Rough figures, taken from calculations and perturbed at random

Calculations on a P-for-Si substitution next to an O-for-C substitution in zinc-blende SiC with approximate HSE06 hybrid DFT yield a binding energy Eb (Fermi energy at the valence band edge, positive means attraction) of -1.76 eV.